Estimated by a model fitted to DFT

BaSnO$_3$(110) [Pm-3m] grown on Ge(110) [Fd-3m] by surrogate r2SCAN+rVV10 → interface separation energy 1.66 J/m^2
Hf$_3$Si$_2$(100) [P4/mbm] grown on Ag$_3$PSe$_4$(110) [Pmn2$_1$] by surrogate r2SCAN+rVV10 (remark: this method failed a lab check: work of separation) → interface separation energy 2.79 J/m^2
Ba$_3$P$_2$O$_8$(0001) [R-3m] grown on MgB$_9$N(0001) [R-3m] by surrogate r2SCAN+rVV10 → interface separation energy 0.78 J/m^2
I-42d CuInSe2(110) on I-42d ZnGeAs2(110) by surrogate r2SCAN+rVV10 → interface separation energy 1.33 J/m^2
Fm-3m Ca(110) on Immm K2PtS2(011) by surrogate r2SCAN+rVV10 (remark: this method failed a lab check: work of separation) → interface separation energy 0.58 J/m^2
Co$_2$Si(101) [Pnma] grown on MoS$_2$(0001) [R3m] by surrogate r2SCAN+rVV10 (remark: this method failed a lab check: work of separation) → interface separation energy 1.66 J/m^2
TiGa$_3$(101) [I4/mmm] grown on TiAl$_3$(101) [I4/mmm] by surrogate r2SCAN+rVV10 → interface separation energy 4 J/m^2
RuO$_2$(110) [P4$_2$/mnm] grown on NdOCl(001) [P4/nmm] by surrogate r2SCAN+rVV10 (remark: this method failed a lab check: work of separation) → interface separation energy 0.79 J/m^2
Sb(0001)/TiAl-terminated Ti$_3$AlC(001) by surrogate r2SCAN+rVV10 (remark: this method has passed no lab check, and failed one on pairs that react) → work of interfacial separation per unit area 1.27 J/m^2
HfN(100) [Fm-3m] grown on TbHg(100) [Pm-3m] by surrogate r2SCAN+rVV10 → interface separation energy 2.4 J/m^2
Ag(100) [Fm-3m] grown on Pd$_2$B(101) [Pnnm] by surrogate r2SCAN+rVV10 → interface separation energy 2.42 J/m^2
CuZn(110)/Nb$_2$O$_5$(111) by surrogate r2SCAN+rVV10 (remark: this method failed a lab check: a work of adhesion's change between two substrates) → work of interfacial separation per unit area 0.69 J/m^2